Crystal & Theory & Mass density [g/cm^3] \\
\hline
non-crystalline SiO$_{2}$–SrO–Al$_{2}$O$_{3}$ (48.1 mol% SiO$_{2}$, 44.9 mol% SrO, 7 mol% Al$_{2}$O$_{3}$) & an ML model of a learned potential & 3.41 \\
amorphous Si51Y26Ti23 oxynitride with 7% N & an ML model of a learned potential & 3.49 \\
non-crystalline Al$_{2}$O$_{3}$–SiO$_{2}$–Y$_{2}$O$_{3}$ (50 mol% Al$_{2}$O$_{3}$, 36.1 mol% SiO$_{2}$, 13.9 mol% Y$_{2}$O$_{3}$) & an ML model of a learned potential & 3.20 \\
non-crystalline Si$_{44}$S$_{38}$Sb$_{18}$ & an ML model of a learned potential & 3.00 \\
non-crystalline As$_{46}$Te$_{42}$Ga$_{12}$ & an ML model of a learned potential & 5.17 \\
non-crystalline SiO$_{2}$-La$_{2}$O$_{3}$-TiO$_{2}$ (molar ratio 86:11.7:2.2) & an ML model of a learned potential & 3.08 \\
non-crystalline Te$_{84}$Sb$_{16}$ & an ML model of a learned potential & 6.06 \\
non-crystalline TeO$_{2}$-Ta$_{2}$O$_{5}$-TiO$_{2}$ (molar ratio 91.4:7.5:1.1) & an ML model of a learned potential & 4.98 \\